Surrogate-model predictions for known or invented materials (not calculations).

| Compound | Symmetry | Functional | Remark | Result |
|---|---|---|---|---|
| a-Si0.66P0.19K0.15O1.87 | - | ML-r2SCAN+rVV10 | a learned potential made the glass | formation energy per atom -2.78 eV atom⁻¹ |
| ErNiSi2 | Pnma | ML-DFT-r2SCAN | - | plasma frequency ω_p 3.55 eV |
| a-Zn0.79Zr0.21O1.21 | - | ML-DFT-r2SCAN | a learned potential made the glass | ε(0) 15.8 |
| a-Al0.48Hf0.4Si0.12O1.76 | - | ML-r2SCAN+rVV10 | a learned potential made the glass | mass density ρ_m 5.97 g/cm³ |